A fitted model's guesses for possibly hypothetical materials (not calculations):

| Crystal | Space group | Case | Functional | Remark | Result |
|---|---|---|---|---|---|
| K3Rh2(PO3)2F7 | C2/m | - | ML-DFT-r2SCAN | - | average electron effective mass 4 m₀ |
| triclinic C8H5N5 | #2 | neutral N-site vacancy (VN), N-rich | ML-r2SCAN+rVV10 | - | formation energy 1.1 eV |
| bilayer ZnI2 | - | - | ML-r2SCAN+rVV10 | this method failed a lab check | separation energy per unit area 0.19 J m-2 |
| triclinic Sc3AlTe4S16 | #2 | - | ML-r2SCAN+rVV10 | - | average electron effective mass 1.0 m₀ |
| Ti5Al2C3(0001)/cubic C(110) interface | - | - | ML-r2SCAN+rVV10 with HSE06 band edges | this method failed a lab check | φBn 4.5 eV |
| triclinic PbPt(PO4)2 | #2 | - | ML-DFT-r2SCAN | - | effective mass of holes 3.2 m₀ |
| triclinic InAgSbS3 | #2 | - | ML-DFT-r2SCAN | - | effective mass of holes 1.1 m₀ |
| Gd2MgFeNi2O9 | R-3c | - | ML-r2SCAN+U | - | shear elastic modulus 87 GPa |
| amorphous Si0.76B0.24O1.511N0.246 | - | - | ML-DFT-r2SCAN | a learned potential made the glass | DC dielectric constant 4.1 |
| Mg(0001)/Bi2Al4O9(010) interface | - | - | ML-r2SCAN+rVV10 with HSE06 band edges | this method failed a lab check | φBn 0.6 eV |
| orthorhombic Mg2Ga3Ni3Pd3Rh6 | #65 | - | ML-DFT-r2SCAN | - | bulk modulus 184 GPa |
| Nb3CuC2S2 | P3m1 | (11-20) surface | ML-r2SCAN+rVV10 | - | workfunction 4.1 eV |
| monoclinic Ho6Zr4Ge6Rh5 | #12 | - | ML-DFT-r2SCAN | - | resistivity ρ at 300 K 126 micro-ohm cm |
| Fe-doped Au at 900 K | - | - | ML-DFT-r2SCAN | - | Gibbs energy of GB segregation -0.1 eV |
| Be(0001) in contact with ZnTiO3(0001) | - | - | ML-r2SCAN+rVV10 with HSE06 band edges | - | φBn 2.6 eV |
| hexagonal MnTi3N2 | #194 | - | ML-DFT-PBEsol | - | estimated energy gap 0.0 eV |